Estimated by a model fitted to DFT

Formula, Method, Remark, Ideal work of separation [J/m2]
orthorhombic KO(010) deposited on hexagonal ZnO(10-10), ML-predicted r²SCAN+rVV10, -, 0.8
A15 Nb3Au(100) deposited on tetragonal YB4(001), ML-predicted r²SCAN+rVV10, -, 4.7
hexagonal WN(0001) deposited on cubic BaF2(111), ML-predicted r²SCAN+rVV10, this method failed a lab check: work of separation, 0.9
CrB-type NiB(010) deposited on orthorhombic Fe3Al2Si4(001), ML-predicted r²SCAN+rVV10, -, 3.7
Cmcm ZrGe2(001) on P6/mmm YB2(11-20), ML-predicted r²SCAN+rVV10, -, 2.2
Ce(111) on TiO2(101) (rutile structure), ML-predicted r²SCAN+rVV10, this method failed a lab check: a work of adhesion's change between two substrates, 2.8
hexagonal NiAs(10-10) deposited on cubic ScPt(110), ML-predicted r²SCAN+rVV10, -, 2.1
Pnma TiB(001) on Fm-3m Tl2PtCl6(100), ML-predicted r²SCAN+rVV10, this method failed a lab check: work of separation, 1.8
cubic Ca(110) deposited on cubic ZnAl2O4(100), ML-predicted r²SCAN+rVV10, this method failed a lab check: work of separation, 3.4
orthorhombic PtSi(011) deposited on hcp Lu(10-10), ML-predicted r²SCAN+rVV10, -, 4.2
P63/mmc C(0001) on P21/m Pt6Si5(001), ML-predicted r²SCAN+rVV10, -, 0.4
orthorhombic Ca2SiO4(110) deposited on orthorhombic CaNb2O4(011), ML-predicted r²SCAN+rVV10, -, 1.3
β-YSF(0001) deposited on orthorhombic Ag2BaSnSe4(010), ML-predicted r²SCAN+rVV10, -, 0.5
cubic SrMg(100) deposited on tetragonal TiAl(110), ML-predicted r²SCAN+rVV10, -, 1.9
Pmmn RuB2(110) on Pnma PdSi(111), ML-predicted r²SCAN+rVV10, -, 3.3
hexagonal WC(10-11) deposited on hexagonal BaAg5(0001), ML-predicted r²SCAN+rVV10, -, 2.4
tetragonal CuAl2(110) deposited on trigonal CaMg2Bi2(0001), ML-predicted r²SCAN+rVV10, this method failed a lab check: work of separation, 1.5
tetragonal Nb3B2(110) deposited on orthorhombic RuB2(100), ML-predicted r²SCAN+rVV10, -, 4.5
monoclinic Ga4GeO8(001) deposited on rhombohedral RbTbS2(10-14), ML-predicted r²SCAN+rVV10, -, 0.8
L12 NbRh3(100) deposited on B2 TiTc(100), ML-predicted r²SCAN+rVV10, -, 5
hexagonal Cd(10-10) deposited on trigonal BaMg2Sb2(10-11), ML-predicted r²SCAN+rVV10, this method failed a lab check: work of separation, 0.7
P42/nmc HgI2(001) on P-4m2 CdZnTe2(001) [zincblende (100)], ML-predicted r²SCAN+rVV10, -, 0.3
cubic HfO2(111) deposited on cubic PbS(100), ML-predicted r²SCAN+rVV10, -, 0.5
rhombohedral PtTe(0001) deposited on trigonal MgAl2C2(0001), ML-predicted r²SCAN+rVV10, this method failed a lab check: work of separation, 0.8